According to ML-r²SCAN, LiGa₂Al [P4/mmm] has a spectral reflectance R(λ) at 550 nm of 82.3 %. According to ML-r²SCAN, IrMg₂ [Fd3̄m] has an interband ε_2 at 0.75 eV of 34.0. At the ML-r²SCAN+rVV10 level, the Cd(0001)/KCl(110) interface shows an interface spacing of 3.27 Å. At the ML-r²SCAN level, CsSb₄F₁₃ [I4̄] shows a Fröhlich α (electrons) of 9.6. According to ML-r²SCAN + spin-orbit coupling, Pr₂US₅ [Pnma] has a SOC-induced conduction-band spin splitting of 0.0 meV. At the ML-DD-RSH-CAM level, Zr_La in lanthanum copper oxyselenide [P4/nmm] (remark: further charges may be stable) shows a (1+/0) charge transition level below the CBM of 1.26 eV. According to ML-r²SCAN, TiMnRh2 [P4/mmm] (remark: probably metallic, and in good metals electrons carry most of the heat) has a lower limit of lattice thermal conductivity of 1.13 W/(m K). At the ML-DD-r²SCANH with spin-orbit coupling level, Ni₂ZrTiGe₂O₁₀ [P1̄] shows a difference between the lowest direct and fundamental band gaps (E_dir − E_g) in DD-r2SCANH of 0.045 eV. According to ML-GGA-PBEsol, CsTe [Fm3̄m] has a mean atomic volume of 49.9 Å3/atom. At the ML-r²SCAN level, TiNi6Zn [P4/mmm] shows a mean sound velocity v_m of 3.68 km/s. According to ML-r²SCAN+rVV10, Fm-3m HfC(100) on P-6m2 WC(10-11), fit 3 has a ΔΦ (HfC relative to WC) of -0.08 eV. At the ML-r²SCAN shifted to the HSE06 gap level, Cs2TeF8 [C2/m] shows a birefringence Δn at 589 nm of 0.033. At the ML-r²SCAN+rVV10 shifted to the HSE06 gap level, Fr₂PCl₇ [I4/mmm] shows an absorption threshold for vertical transitions at α = 1 μm⁻¹ of 2.65 eV. At the ML-r²SCAN shifted to the HSE06 gap level, La₃Al₅PbO₁₄ [P321] shows a direct optical absorption coefficient α at λ = 589 nm of 0.0 per μm. At the ML-r²SCAN level, LaTiGaRhAu₄ [P3̄m1] shows a color coordinate L* of 78.7. At the ML-r²SCAN level, Sr₂Sc₉Fe₈Cu₁₆Pt [Pnma] shows a spin polarisation of the current of 27 %. According to ML-r²SCAN, Zr5Nb4Pt2 [C2/m] has an estimated energy gap including spin-orbit interaction of 0.00 eV. According to ML-r²SCAN, AgGeSiP3 [Cc] (at 300 K) has a 50% quantile of the κ_L-weighted phonon frequency distribution of 35.3 cm⁻¹. According to ML-r²SCAN+U, RaLaCl₄ [C2/c] has an estimated minimum vertical gap between the valence and conduction bands of 0.70 eV. At the ML-r²SCAN level, SrAu9Al2 [I41/amd] shows an interband ε_2 at 5 eV of 4.75. At the ML-r²SCAN level, NSV₂ [P4/nmm] shows a crystal binding energy relative to isolated atoms of 5.36 eV atom⁻¹. At the ML-r²SCAN level, TiIr2 [P6/mmm] shows a mean atomic volume of 14.6 Å3/atom. At the ML-r²SCAN level, ZrNbMo [Imma] shows a width of the hyperbolic region of 0.000 eV. At the ML-r²SCAN level, Fe3Cu [Cmme] shows an unscreened free-carrier plasma energy ħω_p of 6.41 eV.